formula	space group	method	plasma frequency [eV]
ScMo2Fe9	R-3m	ML-DFT (r2SCAN)	2.64
Y3Pt2Al4	C2/m, no. 12	ML-DFT (r2SCAN)	3.21
ZrGe4	I4/m, no. 87	ML-DFT (r2SCAN)	4.94
In4AlBi2	Cmmm, no. 65	ML-r2SCAN+rVV10	6.74